{"formula": "barium in platinum at 400 K", "xc": "ML-r²SCAN", "free energy of segregation to grain boundaries [eV]": -2.00}
{"formula": "mercury in rhodium at 850 K", "xc": "ML-r²SCAN", "free energy of segregation to grain boundaries [eV]": -0.69}
{"formula": "oxygen in rhodium at 600 K", "xc": "ML-r²SCAN", "free energy of segregation to grain boundaries [eV]": -1.18}
{"formula": "Zn in Ni at 750 K", "xc": "ML-r²SCAN", "free energy of segregation to grain boundaries [eV]": -0.17}
{"formula": "zinc in molybdenum at 550 K", "xc": "ML-r²SCAN", "free energy of segregation to grain boundaries [eV]": -0.56}
{"formula": "indium in silver at 600 K", "xc": "ML-r²SCAN", "free energy of segregation to grain boundaries [eV]": -0.12}
{"formula": "selenium in nickel at 650 K", "xc": "ML-r²SCAN", "free energy of segregation to grain boundaries [eV]": -0.90}
{"formula": "Te dissolved in Co (hcp) at 500 K", "xc": "ML-r²SCAN", "free energy of segregation to grain boundaries [eV]": -0.78}